Estimated by a model fitted to DFT

HfSiS (001) [P4/nmm]/RbTmS₂ (10-14) [R-3m] junction by ML-predicted r2SCAN+rVV10 (remark: this method failed a lab check: work of separation) → work of separation 0.4 J/m²
P-3m1 Ta2C(01-11) on Pm-3m CoAl(100) by ML-predicted r2SCAN+rVV10 → work of separation 5.1 J/m²
P63/mmc Nb2AlC(10-10) on Fm-3m Mg2Si(110) by ML-predicted r2SCAN+rVV10 (remark: this method failed a lab check: work of separation) → work of separation 1.8 J/m²
RuSb₂ (110) [Pnnm]/SnS₂ (0001) [P-3m1] junction by ML-predicted r2SCAN+rVV10 → work of separation 0.3 J/m²
Pt (111)/MgTiO₃ (10−14) by ML-predicted r2SCAN+rVV10 (remark: this method failed a lab check: a work of adhesion's change between two substrates) → work of separation 1.1 J/m²
LiZn (110) [Fd-3m]/Mg₂SiO₄ (010) [Pnma] junction by ML-predicted r2SCAN+rVV10 (remark: this method failed a lab check: work of separation) → work of separation 1.5 J/m²
IrF₃ (10-14) [R-3c]/CdAs₂O₆ (10-12) [P-31m] junction by ML-predicted r2SCAN+rVV10 → work of separation 1.6 J/m²
Li (100) [Im-3m]/Y₄C₅ (100) [Pbam] junction by ML-predicted r2SCAN+rVV10 → work of separation 1.6 J/m²
HfC (100) [Fm-3m]/RbO (013) [Immm] junction by ML-predicted r2SCAN+rVV10 (remark: this method failed a lab check: work of separation) → work of separation 0.3 J/m²
NiB (010) [Cmcm]/Cu₃NbSe₄ (100) [P-43m] junction by ML-predicted r2SCAN+rVV10 (remark: this method failed a lab check: work of separation) → work of separation 1 J/m²
P4/mmm CuAu(101) on P4/nmm PbBrF(001) by ML-predicted r2SCAN+rVV10 (remark: this method failed a lab check: work of separation) → work of separation 0.4 J/m²
CsCl (110) [Pm-3m]/SiGe (110) [F-43m] junction by ML-predicted r2SCAN+rVV10 → work of separation 0.3 J/m²
P63/mmc Er(0001) on Pm-3m CoGa(110) by ML-predicted r2SCAN+rVV10 → work of separation 3.4 J/m²
Ta₂Ni (211) [I4/mcm]/BiTaO₄ (010) [Pnna] junction by ML-predicted r2SCAN+rVV10 (remark: this method failed a lab check: work of separation) → work of separation 2.2 J/m²
Al (001)/LaAlO₃ (11−20) by ML-predicted r2SCAN+rVV10 (remark: this method failed a lab check: a work of adhesion's change between two substrates) → work of separation 1.3 J/m²
CoAl (110) [Pm-3m]/LuPd (111) [Pm-3m] junction by ML-predicted r2SCAN+rVV10 → work of separation 3.2 J/m²
PdGa (100) [P2₁3]/Ta₅Si₃ (211) [I4/mcm] junction by ML-predicted r2SCAN+rVV10 → work of separation 3.2 J/m²
Dy (10-10) [P6₃/mmc]/SrNbO₃ (010) [Pnma] junction by ML-predicted r2SCAN+rVV10 → work of separation 2.7 J/m²
P-421c Pd4Se(001) on Pnma MoO3(100) by ML-predicted r2SCAN+rVV10 (remark: this method failed a lab check: work of separation) → work of separation 1 J/m²
Im-3m K(100) on Pnma MoO3(100) by ML-predicted r2SCAN+rVV10 (remark: this method failed a lab check: work of separation) → work of separation 2.6 J/m²
CoSi (100) [P2₁3]/SrTiO₃ (100) [Pm-3m] junction by ML-predicted r2SCAN+rVV10 (remark: this method failed a lab check: work of separation) → work of separation 1.5 J/m²
Pd₄S (001) [P-42₁c]/HfC (100) [Fm-3m] junction by ML-predicted r2SCAN+rVV10 → work of separation 3.1 J/m²
HfW₂ (100) [Fd-3m]/CaS (100) [Fm-3m] junction by ML-predicted r2SCAN+rVV10 (remark: this method failed a lab check: work of separation) → work of separation 1.4 J/m²
CaGa₄O₇ (100) [C2/c]/CaGeN₂ (101) [I-42d] junction by ML-predicted r2SCAN+rVV10 → work of separation 2.7 J/m²
P21/c BaO2H2(001) on I-42d CuGaSe2(101) by ML-predicted r2SCAN+rVV10 → work of separation 0.7 J/m²
PdGe (011) [Pnma]/SnSb₂Te₄ (0001) [R-3m] junction by ML-predicted r2SCAN+rVV10 (remark: this method failed a lab check: work of separation) → work of separation 0.6 J/m²
Pm-3m ThTe(100) on Fm-3m NdTe(100) by ML-predicted r2SCAN+rVV10 → work of separation 1.6 J/m²
In (110) [I4/mmm]/TaNi₃ (100) [Pmmn] junction by ML-predicted r2SCAN+rVV10 → work of separation 2.7 J/m²
MgAu (111) [Pm-3m]/CuAl (001) [C2/m] junction by ML-predicted r2SCAN+rVV10 → work of separation 2.3 J/m²
ErSb (100) [Fm-3m]/LaSeF (0001) [P6₃/mmc] junction by ML-predicted r2SCAN+rVV10 (remark: this method failed a lab check: work of separation) → work of separation 0.9 J/m²
Cu₂ZnSiS₄ (010) [Pmn2₁]/ZnS (10-10) [P6₃mc] [4H polytype] junction by ML-predicted r2SCAN+rVV10 → work of separation 0.5 J/m²
KMgF₃ (100) [Pm-3m]/Li₂O (111) [Fm-3m] junction by ML-predicted r2SCAN+rVV10 → work of separation 0.9 J/m²